Surrogate-model predictions

When the P-on-Si substitution directly beside Pd on the Si sublattice in silicon is calculated with ML-HSE06 (remark: shallow levels aren't counted), the +1/0 level relative to the VBM is 0.55 eV.

We ran ML-estimated HSE06 on a complex of As substituting for Zr and a Fe_Zr substitution in monoclinic ZrO2 (remark: shallow levels aren't counted) and found that its E_C − ε(-3/-5) is 0.29 eV.